Surrogate-model predictions

ML-r2SCAN+rVV10 predicts that orthorhombic HfSi2(021) on top of hexagonal MnAs(10-11) has a work of separation of 1.94 J/m². ML-r2SCAN+rVV10 predicts that orthorhombic ZrTe5(010) on top of cubic ZnSe(111)A (remark: this method failed a lab check: work of separation) has a work of separation of 0.27 J/m². ML-r2SCAN+rVV10 predicts that hexagonal AlB2(10-11) on top of hexagonal Co(10-11) has a work of separation of 3.91 J/m². ML-r2SCAN+rVV10 predicts that hexagonal Sr(10-11) on top of D03 Fe3Si(110) has a work of separation of 1.79 J/m². ML-r2SCAN+rVV10 gives orthorhombic V3B4(110) on top of orthorhombic CaAg(010) a work of separation of 2.16 J/m². ML-r2SCAN+rVV10 predicts that rhombohedral LiRhO2(10-14) on top of tetragonal CaO2(001) has a work of separation of 0.82 J/m². ML-r2SCAN+rVV10 gives face-centered cubic Al(110) on top of β-DyH2(111) a work of separation of 1.4 J/m². ML-r2SCAN+rVV10 gives B1 NdSb(100) on top of cubic NdSe(100) a work of separation of 0.88 J/m². ML-r2SCAN+rVV10 gives orthorhombic BiTi8O7(010) on top of tetragonal CuAl2(101) a work of separation of 1.53 J/m². ML-r2SCAN+rVV10 predicts that cubic perovskite RbGeI3(100) on top of cubic InAs(100) has a work of separation of 0.79 J/m². ML-r2SCAN+rVV10 predicts that tetragonal Mo5Ge3(101) on top of CuAu-type NbIr(101) has a work of separation of 4.31 J/m². ML-r2SCAN+rVV10 predicts that B2 TmTl(100) on top of C11b TaNi2(110) has a work of separation of 3.34 J/m².